MnHCS3 [No. 14]
functional: ML-r²SCAN+U+rVV10
hole eff. mass (c direction): 3 m_e